{"formula": "Ag5Zn8", "sg": "Pmn21", "xc": "ML-r2SCAN", "bare plasma frequency ωpl [eV]": 6.67}